Estimates, from a fitted model

ML-estimated Debye temperature [K]
NaSi₂As₂ = 286
Nb₀.₃₆Ru₁.₆₄ = 443
Ce2OsGa2 = 211
Pd₀.₆Rh₀.₄ (Fm-3m) = 365
Cr₀.₀₅Mn₀.₉₅P (Pnma) = 577
ordered Mo₀.₂W₀.₈ (I4/m) = 387
Al₃Ga₂Ni₃ = 446
CuRh₂Se₃.₁₆Te₀.₈₄ = 193